Machine-learning estimates, not calculations

hafnon, HfSiO4, Al on Hf's site next to Sr on Si's site; ML-HSE06; binding energy (positive if they attract) (Al_Hf(-1) + Sr_Si(+1) → Al_Hf–Sr_Si(0)) 1.98 eV
o-HfO2 [Pca21], substitutional Si on the Hf sublattice paired with a Fe atom at an interstitial site; ML-predicted HSE06; reaction energy gain for Si_Hf(+1) + Fe_i(+3) → Si_Hf–Fe_i(+4) 1.39 eV
monoclinic ZrO2 [P21/c], Ba-on-Zr substitution in the first coordination shell of In substituting for Zr; ML-estimated HSE06; energy gain upon Ba_Zr(0) + In_Zr(-1) → Ba_Zr–In_Zr(-1) 0.82 eV
wurtzite ZnO, substitutional Ga on the O site paired with P at a site normally held by O at nearest-neighbour distance; ML-predicted HSE06; fixed-charge binding energy (q = +4) 0.49 eV
germanium, Zn in place of one Ge atom beside Bi at a Ge site; ML-predicted HSE06; stabilization energy of the pair in Bi_Ge(+1) + Zn_Ge(-2) → Bi_Ge–Zn_Ge(-1) 0.8 eV
fluorite CaF2, single P atom replacing Ca next to one Y atom in place of a host Ca atom; estimated HSE06; binding energy (positive if they attract) (P_Ca(-3) + Y_Ca(+1) → P_Ca–Y_Ca(-2)) 1.52 eV
diamond cubic Si, nearest-neighbour configuration of one Be atom in an interstitial position and Ga occupying one Si site; ML-predicted HSE06; charge-neutral pair binding energy 1.17 eV
beta-Ga2O3, Fe substituting for Ga next to the Mn_i defect; ML-HSE06; pair binding energy (Fe_Ga(0) + Mn_i(+2) → Fe_Ga–Mn_i(+2)) 0.2 eV
wurtzite AlN [P63mc], Mg_Al-Fe_i pair; ML-predicted HSE06; equilibrium binding energy at the conduction band's bottom 0.28 eV
wurtzite GaN, As on Ga's site next to As on N's site; surrogate HSE06; binding energy for As_Ga(+2) + As_N(0) → As_Ga–As_N(+2) 0.46 eV
zinc-blende ZnTe, Cl substituting for Te immediately neighbouring Mg on the Zn sublattice; surrogate HSE06; neutral-state association energy 0.41 eV
zinc-blende GaAs, complex of N occupying one As site and Nb occupying one Ga site at nearest-neighbour separation; surrogate HSE06; binding energy of the pair in charge state 0 0.5 eV
rutile SnO2, nearest-neighbor pair of a Sn vacancy and Hf on the Sn site; ML-HSE06; binding energy for E_F pinned at the valence band's top 1.83 eV
sinoite (Si2N2O), S_N-Ti_Si complex; estimated HSE06; binding energy (positive if they attract) (S_N(-1) + Ti_Si(-1) → S_N–Ti_Si(-2)) 0.09 eV
α-quartz SiO2, one F atom in place of a host O atom next to Y at a site normally held by Si; surrogate HSE06; binding energy (attraction positive) for F_O(-1) + Y_Si(-1) → F_O–Y_Si(-2) 0.12 eV
3C-SiC [F-43m], O_C-Co_i complex; ML-estimated HSE06; binding energy (positive if they attract) (O_C(+1) + Co_i(+1) → O_C–Co_i(+2)) 0.01 eV
zinc-blende CdTe, interstitial H beside substitutional Be on the Cd sublattice; ML-HSE06; energy lowering upon pairing, Be_Cd(0) + H_i(+1) → Be_Cd–H_i(+1) 0.37 eV
β-Si3N4, Ga_N-H_i pair; surrogate HSE06; binding energy (positive if they attract) (Fermi level at the valence band's top) -0.74 eV
zinc-blende GaP [F-43m], substitutional Ti on the Ga site adjacent to the S-on-P substitution; ML-HSE06; reaction energy gain for S_P(+1) + Ti_Ga(-1) → S_P–Ti_Ga(0) 0.89 eV
alpha-Al2O3 [R-3c], Ca_Al substitutional defect adjacent to a single Sr atom replacing Al; ML-estimated HSE06; binding energy with the Fermi level at mid-gap -0.27 eV
cubic Y2O3, Cu on Y's site next to interstitial N; surrogate HSE06; binding energy when E_F lies at mid-gap 1.43 eV
In0.5Ga0.5As, with In and Ga in alternate (001) planes (the real alloy is mostly random), complex of Be replacing a Ga atom and Ca substituting for In; ML-HSE06; defect-pair binding energy for Be_Ga(-1) + Ca_In(-1) + h⁺ → Be_Ga–Ca_In(-1) -0.06 eV
HfZrO4 [Pc], single Zr atom replacing O and the Cu interstitial side by side, an ordered alloy; estimated HSE06; binding energy (positive if they attract) (Zr_O(0) + Cu_i(+1) → Zr_O–Cu_i(+1)) 0.98 eV
bixbyite In2O3, Mg on In's site next to Na on In's site; estimated HSE06; stabilization energy of the pair in Mg_In(-1) + Na_In(-1) → Mg_In–Na_In(-2) 0.16 eV